Throughout this document, values are a machine-learned model's estimates of what the named functional would produce, not calculations or measurements. Some random noise has been added.

Based on ML-predicted HSE06, the pair binding energy (energy of the isolated neutral defects minus that of the neutral pair) for P on the O sublattice and Sn at a site normally held by Hf in adjacent positions in the hafnon, HfSiO4 lattice is estimated at 0.8 eV.
In the ML-predicted HSE06 description of the first-neighbour pair formed by O at an interstitial site and As at a site normally held by P in InP, the neutral-pair binding energy is 0.24 eV.
For the neutral-pair binding energy of substitutional Cu on the Hf site in the first coordination shell of a vacancy on the O sublattice in HfO2 (P21/c), ML-predicted HSE06 yields 6.0 eV.
Within ML-predicted HSE06, the pairing energy (isolated neutral defects minus neutral pair, positive if bound) for the nearest-neighbour configuration of vanadium occupying one Si site and an interstitial Nb atom in SiC (P63mc) comes to 2.3 eV.
ML-predicted HSE06 defect-pair binding energy (all species neutral, positive for attraction) for one Zn atom in place of a host Te atom in the first coordination shell of a single Cu adatom in monolayer MoTe2: 1.3 eV.
The entry for the nearest-neighbour configuration of substitutional Li on the Ge site and the Ag_i defect in GeO2 (P3121) records the ML-predicted HSE06 pair stabilization energy (energy saved by combining two neutral defects into a neutral complex) as about 5.6 eV.
Note on bulk 2H-WSe2 with an interstitial Cl atom sitting right next to Sn occupying one W site: complex binding energy (sum of the two neutral formation energies minus that of the neutral pair) with ML-predicted HSE06 is 0.76 eV.
At the ML-predicted HSE06 level, the pair binding energy (neutral charge states, negative if unbound) for the 1NN complex of an extra Ag atom on the monolayer with a vacancy left by a missing Mo atom in monolayer MoS2 is 3.2 eV.
Next is interstitial Ta with H substituting for As as its nearest neighbour in In0.5Ga0.5As, with In and Ga in alternate (001) planes (the real alloy is mostly random), where ML-predicted HSE06 puts the pair stabilization energy (energy saved by combining two neutral defects into a neutral complex) at 1.5 eV.
Modelling Cu at an interstitial site directly beside Si at a site normally held by In in InGaAs2 (P-4m2) with ML-predicted HSE06, one finds that the pair stabilization energy (energy saved by combining two neutral defects into a neutral complex) is about 0.19 eV.
Within ML-predicted HSE06, the neutral binding energy (referenced to the two isolated neutral defects, positive if pairing is favoured) for the 1NN complex of one Ag atom in an interstitial position with a single Ag interstitial in α-quartz SiO2 comes to 0.85 eV.
Based on ML-predicted HSE06, the binding energy (neutral pair relative to its separate neutral parts, positive if bound) for the first-neighbour pair formed by Ru substituting for Ce and a single Ge atom replacing Ce in fluorite CeO2 is estimated at about 0.4 eV.
The ML-predicted HSE06 result for the neutral binding energy (referenced to the two isolated neutral defects, positive if pairing is favoured) of a defect pair in rutile GeO2 with interstitial Au next to a single Ti interstitial is 1.3 eV.
For the association energy (energy released on pairing, with all species neutral) for substitutional Bi on the As site and Ta at an interstitial site side by side in BAs, the ML-predicted HSE06 value is about 0.8 eV.
For an interstitial Mo atom next to the Ge_Ga substitutional defect in GaSb, the neutral-pair binding energy (positive when the pair is more stable than its separate neutral parts) at the ML-predicted HSE06 level of theory is 0.2 eV.
ML-predicted HSE06 predicts the pair dissociation energy (energy needed to split the neutral pair into isolated neutral defects) for one vanadium atom in an interstitial position in the first coordination shell of S substituting for C in SiC (F-43m) to be about -0.1 eV.
